A fitted model's guesses for known or invented materials

When CuPt₂CrO₆ (P1) (absolute temperature 300 K) is calculated with ML-r2SCAN+U, the lattice thermal conductivity κ_pure of isotopically pure material is 20.4 W/(m K).
When Si0.03125Ge0.96875/In0.3125Ga0.6875P on GaAs(001) is calculated with ML-HSE06+SOC (remark: this method failed a lab check), the valence band step from the second layer to the first layer is 0.93 eV.
When Al₂Ge₃O₉ (Ibam) is calculated with ML-HSE06, on the structure from r2SCAN+rVV10, the ε∞ (HSE06) is 3.08.
When Y16Mo15O48Se (P-1) is calculated with ML-r2SCAN+U, the B0 is 183 GPa.
When amorphous 49.7SrO-42.2HfO₂-8.1Al₂O₃ (mol%) is calculated with ML-r2SCAN with HSE06's shift (remark: a learned potential made the glass; this method failed a lab check), the predicted Tauc-plot optical bandgap is 5.33 eV.
We ran ML-r²SCAN on C and Au on each other's sites in Ta15Mo6Au3C16 (R-3m) (charge: 0) and found that its ΔE for site exchange of a nearby atom pair is 3.96 eV.
We ran ML-r2SCAN+rVV10 with HSE06 band edges on the Pt (100)/CaHCl (001) interface (remark: this method failed a lab check) and found that its n-type Schottky barrier is 2.56 eV.
When CuNi₇Rh₈ (Pmmm) is calculated with ML-r²SCAN, the ΔEf is 0.05 eV atom⁻¹.